Output of a DFT surrogate for possibly hypothetical materials (not first-principles results)

When PdCu3 on ZnO(0001) is calculated with ML-r2SCAN, the interfacial energy γ is 1.28 J m-2.

When ordered TcTe0.5S1.5 [No. 2] is calculated with ML-r2SCAN+rVV10, the predicted band-gap energy is 0.56 eV.

When Mo (110) on top of MgO (110) is calculated with ML-r2SCAN+rVV10 with HSE06 band edges, the n-type SBH is 2.58 eV.

We ran ML-r2SCAN on barium telluride(100) [No. 62] and found that its E_vac − E_VBM is 4.59 eV.